Estimates, from a fitted model

For each compound: ML-estimated lattice parameter a [nm]; ML-estimated volume per atom [Å^3]
K3Fe2I7 [I4/mmm] 0.783, 38.2
GdMgTe [P-62m] 0.5052, 27.4
LuV6In6 [P6/mmm, hexagonal] 0.727, 18.16
Zr6Ru7Ga16 [Fm-3m, cubic] 0.830, 16.07
Mg0.93Ca0.07O [Fm-3m, cubic] 0.4456, 9.67
CuTi0.6Ge1.4S4 [Fd-3m, cubic] 1.016, 18.56
K2HgNiN6C6 [Fm-3m, cubic] 1.068, 19.23
BaSiSeO6 [P312, trigonal] 0.5091, 13.37